Rough figures, taken from calculations and perturbed at random

Calculations on the O-P pair (O_N–P_N) in wurtzite gallium mononitride with approximate hybrid DFT (HSE06) yield a binding energy E_b (> 0 is attractive) for E_F at midgap of -0.27 eV. With approximate hybrid DFT (HSE06), we obtain for the P-W pair (P_S–W_Mo) in molybdenite (moly disulfide) in P6_3/mmc, hexagonal a binding energy E_b (> 0 is attractive) for (P_S–W_Mo) (q = -1) from P_S (q = -1) + W_Mo (q = 0) of -0.3 eV. Calculations on the Si-vacancy pair (Si_Ga–V_In) in CuAu-type GaInAs2 (atomically ordered alloy) with approximate hybrid DFT (HSE06) (remark: Si_Ga–v_In(-1) can rearrange into a lower defect; Si_Ga–v_In can rearrange into a lower defect; v_In can rearrange into a lower defect) yield a binding energy E_b (> 0 is attractive) for (Si_Ga–V_In) (q = -1) from Si_Ga (q = +1) + V_In (q = -2) of 0.97 eV. Calculations on the Al-Ta pair (Al_Hf–Ta_Hf) in hafnium zirconate in Pc, monoclinic (atomically ordered alloy) with approximate hybrid DFT (HSE06) yield a binding energy E_b (> 0 is attractive) for (Al_Hf–Ta_Hf) (q = -2) from Al_Hf (q = -1) + Ta_Hf (q = -1) of 0.21 eV. Calculations on N on O's site next to Nb on Hf's site in monoclinic HfO2 in P21/c with approximate hybrid DFT (HSE06) yield a binding energy E_b (> 0 is attractive) for (N_O–Nb_Hf) (q = -2) from N_O (q = -1) + Nb_Hf (q = -1) of -0.43 eV. With approximate hybrid DFT (HSE06), we obtain for Al on C's site next to B on C's site in C in Fd-3m a binding energy E_b (> 0 is attractive) for (Al_C–B_C) (q = -2) from Al_C (q = -1) + B_C (q = -1) of -3.33 eV. With approximate hybrid DFT (HSE06), we obtain for the C-O pair (C_N–O_N) in sinoite (disilicon dinitride oxide) (remark: C_N–O_N(0) has rearranged away from the named sites) a binding energy E_b (> 0 is attractive) for (C_N–O_N) (q = 0) from C_N (q = -1) + O_N (q = +1) of 1.38 eV. Calculations on the B-Cu pair (B_Si–Cu_i) in diamond cubic elemental silicon with approximate hybrid DFT (HSE06) yield a binding energy E_b (> 0 is attractive) for (B_Si–Cu_i) (q = 0) from B_Si (q = -1) + Cu_i (q = +1) of 0.21 eV. With approximate hybrid DFT (HSE06), we obtain for the P-P pair (P_Ge–P_Si) in zinc-blende SiGe (atomically ordered alloy) (remark: P_Ge–P_Si(+2) can rearrange into a lower defect; P_Ge–P_Si can rearrange into a lower defect; P_Si(+1) can rearrange into a lower defect) a binding energy E_b (> 0 is attractive) for (P_Ge–P_Si) (q = +2) from P_Ge (q = +1) + P_Si (q = +1) of -0.92 eV. With approximate hybrid DFT (HSE06), we obtain for the C-Mg pair (C_Al–Mg_Al) in sapphire (aluminum(III) oxide) a binding energy E_b (> 0 is attractive) for (C_Al–Mg_Al) (q = +2) from C_Al (q = +2) + Mg_Al (q = 0) of 1.26 eV. With approximate hybrid DFT (HSE06), we obtain for the F-Si pair (F_C–Si_C) in 4H-carborundum a binding energy E_b (> 0 is attractive) for (F_C–Si_C) (q = +1) from F_C (q = +1) + Si_C (q = 0) of 1.45 eV. With approximate hybrid DFT (HSE06), we obtain for the S-Sn pair (S_As–Sn_Ga) in ZB gallium monoarsenide a binding energy E_b (> 0 is attractive) for E_F at midgap of -0.33 eV. Calculations on Zn on In's site next to interstitial H in zinc-blende InP in F-43m with approximate hybrid DFT (HSE06) yield a binding energy E_b (> 0 is attractive) for (Zn_In–H_i) (q = 0) from Zn_In (q = -1) + H_i (q = +1) of 1.03 eV. Calculations on F on O's site next to a vacancy of In in bixbyite In2O3 in Ia-3 with approximate hybrid DFT (HSE06) yield a binding energy E_b (> 0 is attractive) for neutral pair from neutral constituents of 1.36 eV. Calculations on the S-K pair (S_O–K_i) in quartz (silicon(IV) oxide) in P3_221, trigonal with approximate hybrid DFT (HSE06) (remark: the host may rearrange around S_O–K_i(-1); the host may rearrange around K_i(-1)) yield a binding energy E_b (> 0 is attractive) for E_F at the CBM of 0.47 eV. With approximate hybrid DFT (HSE06), we obtain for a vacancy of O next to a vacancy of O in cubic Y2O3 in Ia-3 a binding energy E_b (> 0 is attractive) for (V_O–V_O) (q = -1) from V_O (q = -1) + V_O (q = 0) of 0.57 eV.